Values estimated by a neural network for real and hypothetical materials (not calculations)

formula; functional; remark; Ec − EF at the interface [eV]
TiIr3/AlGaAs2(110) stack; ML-r2SCAN with HSE06 band edges; this method failed a lab check; 0.80